Estimates for ideal, clean interfaces

{"formula": "Mo5Si3(110)/TiPtGe(110)", "xc": "surrogate r2SCAN+rVV10", "remark": "this method failed a lab check: work of separation", "work of separation (WoS) [J/m²]": 3.83}
{"formula": "LuIr2(111)/CoPt(101)", "xc": "surrogate r2SCAN+rVV10", "work of separation (WoS) [J/m²]": 4.25}
{"formula": "Pm-3m HoHg(100) on Fm-3m PbS(110)", "xc": "surrogate r2SCAN+rVV10", "remark": "this method failed a lab check: work of separation", "work of separation (WoS) [J/m²]": 2.38}
{"formula": "NiSi(001)/hexagonal YSi2(10-11)", "xc": "surrogate r2SCAN+rVV10", "work of separation (WoS) [J/m²]": 2.1}
{"formula": "P4/mmm MnPt(001) on Fm-3m Co2MnAl(100)", "xc": "surrogate r2SCAN+rVV10", "work of separation (WoS) [J/m²]": 5.11}
{"formula": "TiC(100)/FeSi(100)", "xc": "surrogate r2SCAN+rVV10", "remark": "this method failed a lab check: work of separation", "work of separation (WoS) [J/m²]": 3.9}
{"formula": "Cmmm BiTi8O7(010) on P-6m2 MoP(10-11)", "xc": "surrogate r2SCAN+rVV10", "work of separation (WoS) [J/m²]": 2.73}
{"formula": "TiRu(111)/Sb2Te3(0001)", "xc": "surrogate r2SCAN+rVV10", "remark": "this method failed a lab check: work of separation", "work of separation (WoS) [J/m²]": 2.72}
{"formula": "P4/mmm TiAlN2(110) [rock salt (100)] on P63mc MoN(10-10)", "xc": "surrogate r2SCAN+rVV10", "work of separation (WoS) [J/m²]": 3.06}
{"formula": "FeAl3Si2(001)/CdSnAs2(100)", "xc": "surrogate r2SCAN+rVV10", "remark": "this method failed a lab check: work of separation", "work of separation (WoS) [J/m²]": 1.7}
{"formula": "NiSb2(010)/BaCu2S2(100)", "xc": "surrogate r2SCAN+rVV10", "remark": "this method failed a lab check: work of separation", "work of separation (WoS) [J/m²]": 1.39}
{"formula": "CoSi2(110)/ZnSnF6(01-12)", "xc": "surrogate r2SCAN+rVV10", "remark": "this method failed a lab check: work of separation", "work of separation (WoS) [J/m²]": 0.56}